All results below come from a machine-learned surrogate that estimates what the named method would give; none is a calculation or measurement. Some random noise has been added.

The value we adopt for the ML-r²SCAN segregation energy (energy change on moving the dopant from inside the semiconductor to its most stable interface site) of a substitutional tellurium atom located at the Si(111)/ErAu (relaxed from COD 1510124) boundary (remark: an idealized interface) is about -1.4 eV.
Evaluating the interface segregation energy (lowest-energy interface site minus semiconductor bulk site) for interstitial nickel at the interface of SiGe(100) with an overlayer of amorphous Hf0.7Al0.3O1.59N0.18 (remark: an idealized interface; a learned potential made the glass) with ML-r²SCAN gives -0.47 eV.
The interfacial segregation energy for amorphous SiO2 on SiGe3(001) with a substitutional arsenic atom at the interface (remark: an idealized interface; a learned potential made the glass), according to ML-r²SCAN, is -0.3 eV.
For substitutional phosphorus on the Si site at the SiGe(110) face beneath a layer of La (remark: an idealized interface), the segregation energy per atom (most stable interface position minus a position inside the semiconductor) at the ML-r²SCAN level of theory is -2.0 eV.
According to ML-r²SCAN, the dopant segregation energy for W (bcc) on Si(110) with a substitutional zinc atom at the interface (remark: an idealized interface) equals -1.00 eV.
The ML-r²SCAN result for the bulk-to-interface segregation energy of boron at an interstitial site sitting between the Ti2N film and the SiGe(100) surface (remark: an idealized interface) is -2.4 eV.
